Q: What does ML-DFT-r2SCAN give for Co1 Fe2 Ga1 [P4/mmm]?
A: The maximum Drude plasma frequency is 5.75 eV.

Task: estimate the ML-DFT-r2SCAN result for a Vac_Se^0 center in La4 Rb1 Se3 [P4/mmm] (Se-rich growth conditions).
Answer: formation energy without structural relaxation 4.87 eV